# Predictions of a model fitted to DFT for materials that may not exist (not first-principles results)

With ML-r2SCAN with HSE06 band edges, we obtain for a LuSi/GaSb(110) Schottky contact (remark: this method failed a lab check) an n-type barrier height of 0.3 eV.

With ML-r2SCAN with HSE06 band edges, we obtain for a RhTe/GaN(0001) Schottky contact (remark: this method failed a lab check) an n-type barrier height of 0.3 eV.

With ML-r2SCAN with HSE06 band edges, we obtain for a NbCr₂/CdS(0001) Schottky contact (remark: this method failed a lab check) an n-type barrier height of -0.2 eV.

With ML-r2SCAN with HSE06 band edges, we obtain for a MgIn/3C-SiC(001) Schottky contact (remark: this method failed a lab check) an n-type barrier height of 0.4 eV.

With ML-r2SCAN with HSE06 band edges, we obtain for a SrVO₃/SiGe(110) Schottky contact (remark: this method failed a lab check) an n-type barrier height of 0.7 eV.

Calculations on HfPd3 on 3C-SiC(001) with ML-r2SCAN with HSE06 band edges (remark: this method failed a lab check) yield an n-type barrier height of 0.7 eV.

With ML-r2SCAN with HSE06 band edges, we obtain for a Rh₂Sb/β-Ga₂O₃(001) Schottky contact (remark: this method failed a lab check) an n-type barrier height of 1.1 eV.

With ML-r2SCAN with HSE06 band edges, we obtain for an Ir₂Si/InGaAs₂(110) Schottky contact (remark: this method failed a lab check) an n-type barrier height of -0.1 eV.

Calculations on a Tb/ZnO(0001̄) Schottky contact with ML-r2SCAN with HSE06 band edges (remark: this method failed a lab check; 4f levels left out) yield an n-type barrier height of -0.1 eV.

With ML-r2SCAN with HSE06 band edges, we obtain for AuGa2 on AlGaN2(10-10) (remark: this method failed a lab check) an n-type barrier height of 1.8 eV.

Calculations on an ErZn₁₂/GaN(0001) Schottky contact with ML-r2SCAN with HSE06 band edges (remark: this method failed a lab check; 4f levels left out) yield an n-type barrier height of 1.2 eV.

Calculations on an AgZn/AlN(0001̄) Schottky contact with ML-r2SCAN with HSE06 band edges (remark: this method failed a lab check) yield an n-type barrier height of 3.6 eV.

With ML-r2SCAN with HSE06 band edges, we obtain for CoSn2 on O-terminated diamond(111) (remark: this method failed a lab check) an n-type barrier height of 4.1 eV.

Calculations on an IrSn/O-terminated diamond(001) Schottky contact with ML-r2SCAN with HSE06 band edges (remark: this method failed a lab check) yield an n-type barrier height of 3.2 eV.

Calculations on a TaCr₂/Cd₂SeTe(110) Schottky contact with ML-r2SCAN with HSE06 band edges (remark: this method failed a lab check) yield an n-type barrier height of -0.3 eV.

Calculations on a ZrPt₃/GaN(0001) Schottky contact with ML-r2SCAN with HSE06 band edges (remark: this method failed a lab check) yield an n-type barrier height of 1.3 eV.